Machine-learning estimates, not calculations

ThIr$_5$(0001) (P6/mmm) on a Ru(0001) (P6$_3$/mmc) substrate; surrogate r2SCAN+rVV10; separation work: 5.7 J/m^2
BP(110) (F-43m) on a Pr$_2$O$_3$(110) (Ia-3) substrate; surrogate r2SCAN+rVV10; separation work: 1.18 J/m^2
Ca(111) (Fm-3m) on a NiTe$_2$(0001) (P-3m1) substrate; surrogate r2SCAN+rVV10; separation work: 2.13 J/m^2
HfC(100) (Fm-3m) on a SrNb$_4$O$_6$(001) (P4/mmm) substrate; surrogate r2SCAN+rVV10; separation work: 1.23 J/m^2
Pnma Ni2Si(100) on C2/c LuNbO4(010); surrogate r2SCAN+rVV10 (remark: this method failed a lab check: work of separation); separation work: 1.24 J/m^2
LaZn(110) (Pm-3m) on a Ca$_3$VN$_3$(100) (Cmcm) substrate; surrogate r2SCAN+rVV10 (remark: this method failed a lab check: work of separation); separation work: 1.2 J/m^2
Fm-3m SrO(100) on P43212 Cu2S(102); surrogate r2SCAN+rVV10; separation work: 0.96 J/m^2
Cmcm CaAg(001) on Pm-3m ZrRu(100); surrogate r2SCAN+rVV10; separation work: 2.86 J/m^2